Machine-learning estimates, not calculations

| Formula | Theory | Remark | Result |
|---|---|---|---|
| CuI(100) [F-43m]/CdS(100) [F-43m] junction | ML-r²SCAN+rVV10 | - | work of separation per unit area 1.2 J/m^2 |
| MgAg(110) [Pm-3m]/RuSi(100) [P213] junction | ML-r²SCAN+rVV10 | this method failed a lab check: work of separation | work of separation per unit area 2.6 J/m^2 |
| Fm-3m YB12(100) on P63mc GaN(11-20) | ML-r²SCAN+rVV10 | this method failed a lab check: work of separation | work of separation per unit area 3.3 J/m^2 |
| MoO2(100) [P42/mnm]/AgScO2(11-20) [R-3m] junction | ML-r²SCAN+rVV10 | this method failed a lab check: work of separation | work of separation per unit area 0.9 J/m^2 |
| TaSi2(10-11) [P6422]/RbHoSe2(11-20) [R-3m] junction | ML-r²SCAN+rVV10 | this method failed a lab check: work of separation | work of separation per unit area 1.1 J/m^2 |
| Be(0001)/rutile-structured ZnF2(110) | ML-r²SCAN+rVV10 | this method failed a lab check: a work of adhesion's change between two substrates | interface separation energy 0.7 J/m^2 |
| P4/mmm CoPt(101) on P6422 TaSi2(0001) | ML-r²SCAN+rVV10 | - | work of separation per unit area 4.7 J/m^2 |
| AlF3(10-14) [R-3c]/AgSbF6(110) [Ia-3] junction | ML-r²SCAN+rVV10 | - | work of separation per unit area 0.8 J/m^2 |